ordered Ta2.5Nb2.5GaSnP in I4/mcm | ML-r²SCAN | ħω_p 2.7 eV
PtLaC2 in Amm2 | ML-r²SCAN | ħω_p 3.5 eV
Ni2YSr3 in C2/m | ML-r²SCAN | ħω_p 2.1 eV
RhNiSr2 in Pmma | ML-r²SCAN | ħω_p 2.8 eV